Estimated by a model fitted to DFT

## monoclinic ZrO2 [P21/c], I on O's site next to W on Zr's site
ML-HSE06 hybrid DFT results
pair binding energy (positive means attraction) for neutral pair from neutral constituents: 1.05 eV

## c-In₂O₃, S_O-Va_In complex
ML-HSE06 hybrid DFT results
pair binding energy (positive means attraction) for E_F at the CBM: 2.1 eV

## 4H-SiC [P6₃mc], Ga_C-Mg_Si complex
estimated HSE06 hybrid DFT results
pair binding energy (positive means attraction) for Ga_C[+] + Mg_Si[+] → (Ga_C-Mg_Si)[2+]: 2.12 eV

## monoclinic HfO₂, F_O-Nb_Hf complex
ML-HSE06 hybrid DFT results
pair binding energy (positive means attraction) for F_O[−] + Nb_Hf[−] → (F_O-Nb_Hf)[2−]: 0.27 eV